The numbers that follow are not calculations or measurements: all are machine-learned estimates of what the specified method would give. Some random noise has been added.

ML-predicted HSE06 puts the binding energy Eb for neutral pair from neutral constituents (isolated defects minus complex) for the Ti_Ge–Si_Ge center in diamond-cubic Ge (#227) at about 0.3 eV.
Note that the ML-predicted r2SCAN work of adhesion (energy per area to part the interface into relaxed surfaces, leaving the impurity where the energy is lower) for Co(0001) on Al-terminated V₂AlC(0001) with 11.9 atoms/nm² of oxygen between them (remark: not checked against measurements) is 1.28 J/m².
ML-predicted HSE06 | the cobalt interstitial held at a single AsV defect in silicon-I | trap binding energy (last interstitial only, all species neutral, positive if trapped) | 4.1 eV
Note on the niobium interstitial attached to the Zn2V cluster in diamond cubic Si: trap binding energy (last interstitial only, all species neutral, positive if trapped) with ML-predicted HSE06 is 2.4 eV.
The short answer is that the ML-predicted HSE06 incremental binding energy (separate cluster and interstitial minus the combined complex, all neutral) for the complex formed when the Li_i defect joins a single Te4V defect in elemental silicon is about 0.06 eV.
The binding energy (positive if they attract) (between neutral defects) for a complex of a vacancy on the O sublattice and La-site In in rhombohedral AlLaO3, according to ML-predicted HSE06, is 1.3 eV.
The predicted pairing energy (neutral pair from neutral constituents, positive = bound) for the complex formed by a titanium interstitial and an yttrium substitutional on silicon in zirconium orthosilicate (I41/amd), using ML-predicted HSE06, is 7.0 eV.
Our ML-predicted r2SCAN estimate of the bulk-to-interface transfer energy (dopant energy at the best interface site minus that in the semiconductor) for germanium on the Si sublattice at the junction of Mo₃Si (A15) and Si(110) (remark: an idealized interface) is 0.0 eV.
The ML-predicted r2SCAN number for the relaxed film-substrate work of separation of the Bi(0001)-on-AlN(101̄0) interface carrying 3.7 atoms of carbon per square nanometre (remark: not checked against measurements) is 0.69 J/m².
If ML-predicted r2SCAN is used for an interstitial sulfur atom at the interface that Si(001) forms with amorphous Sc₀.₆La₀.₄O₁.₅ (remark: an idealized interface; a learned potential made the glass), the resulting segregation energy per dopant atom is -1.61 eV.
In the ML-predicted HSE06 description of one cobalt atom adsorbed on the sheet and the carbon adatom in adjacent positions in the WS₂ monolayer lattice, the pair dissociation energy (energy needed to split the neutral pair into isolated neutral defects) is 1.3 eV.
Using ML-predicted HSE06, we find that the cumulative binding energy for a vacancy whose nearest neighbours include three Al and one B in diamond cubic Si (Fd-3m) (remark: all defects neutral) is 3.69 eV.
We report the ML-predicted r2SCAN segregation energy (energy change on moving the dopant from inside the semiconductor to its most stable interface site) for antimony substituting for Si at the interface of SiGe(001) with an overlayer of PdTe (remark: an idealized interface) as -0.7 eV.
Question: For W_{Ti}-Vac_{Ti} in anatase titanium dioxide, what is the pair binding energy (isolated defects minus complex) for neutral defects in ML-predicted HSE06? Answer: about 2.6 eV.
Evaluating the binding energy E$_b$ (energy cost of separating the pair) for neutral defects for the vacancy-Au pair (V$_\text{Si}$–Au$_\text{i}$) in sinoite (disilicon dinitride oxide) with ML-predicted HSE06 gives about 5.8 eV.
Method: ML-predicted r2SCAN; property: dopant segregation energy (positive if the dopant prefers the semiconductor interior to every interface site); structure: arsenic on the Si sublattice at the interface of YSi on SiGe(110) (remark: an idealized interface); value: -0.5 eV.
The ML-predicted HSE06 result for the binding energy (positive if they attract) (between neutral defects) of Co_i–Al_i in 2H-WS2 (No. 194) is 1.13 eV.
The E_b (neutral pair from neutral constituents, energy cost of separating the pair) that ML-predicted HSE06 assigns to C on Si's site next to interstitial Zn in zinc-blende SiGe (F-43m, an ordered alloy) is 0.4 eV.
